La₂Y₃Be (No. 2) by ML-r²SCAN => states at Fermi level 0.96 per eV per atom
CuTaSiS4 (R-3m) by ML-r2SCAN+rVV10 => states at Fermi level 0.301 per eV per atom
LaHg₂Bi (No. 123) by ML-r2SCAN+rVV10 => states at Fermi level 0.433 per eV per atom
Ca₄InSiN₂ (No. 38) by ML-r²SCAN => states at Fermi level 0.191 per eV per atom